Estimates for ideal, clean interfaces

formula & theory & remark & W$_{sep}$ [J/m²] \\
\hline
film of Pt$_3$Sn (111) on NbB (111) & ML-estimated r2SCAN+rVV10 & this method has passed no lab check, and failed one on pairs that react & 3.91 \\